# Properties predicted by machine learning for real and hypothetical materials (not first-principles results)

TiGe$_{2}$(010)/ZnTe(110) interface by ML-r2SCAN+rVV10 with HSE06 band edges (remark: this method failed a lab check) → Φ$_{Bn}$ 1.1 eV
VRh$_{3}$(100)/InGaP$_{2}$(001) [zincblende (100)] interface by ML-r2SCAN+rVV10 with HSE06 band edges (remark: this method failed a lab check) → Φ$_{Bn}$ 0.9 eV
ScAl$_{3}$(111)/SnS(100) interface by ML-r2SCAN+rVV10 with HSE06 band edges (remark: this method failed a lab check) → Φ$_{Bn}$ 0.5 eV
TiW(110) [bcc (110)]/CaS(100) interface, lattice match 2 by ML-r2SCAN+rVV10 with HSE06 band edges (remark: this method failed a lab check) → Φ$_{Bn}$ 0.3 eV
C2/m CuAl(001) on Fm-3m RbBr(110) by ML-r2SCAN+rVV10 with HSE06 band edges (remark: this method failed a lab check) → Φ$_{Bn}$ 1.8 eV
Pt(100)/SrAgP(10$\bar{1}$0) interface by ML-r2SCAN+rVV10 with HSE06 band edges (remark: this method failed a lab check) → Φ$_{Bn}$ 1.1 eV
Y$_{4}$C$_{5}$(010)/MgB$_{7}$(001) interface by ML-r2SCAN+rVV10 with HSE06 band edges (remark: this method failed a lab check) → Φ$_{Bn}$ 0.8 eV
Au(110)/TlInS$_{2}$(0001) interface by ML-r2SCAN+rVV10 with HSE06 band edges (remark: this method failed a lab check) → Φ$_{Bn}$ 0.2 eV
NbAu$_{2}$(10$\bar{1}$0)/InGaAs$_{2}$(001) [zincblende (100)] interface by ML-r2SCAN+rVV10 with HSE06 band edges (remark: this method failed a lab check) → Φ$_{Bn}$ 0.1 eV
Pr(0001)/cubic CdSe(110) interface by ML-r2SCAN+rVV10 with HSE06 band edges (remark: this method failed a lab check; 4f levels left out) → Φ$_{Bn}$ -0.3 eV
Fd-3m Fe3O4(100) on F-43m InSb(110) by ML-r2SCAN+rVV10 with HSE06 band edges (remark: this method failed a lab check) → Φ$_{Bn}$ -0.1 eV
I41md TaAs(001) on Fm-3m CaF2(111) by ML-r2SCAN+rVV10 with HSE06 band edges (remark: this method failed a lab check) → Φ$_{Bn}$ 2.2 eV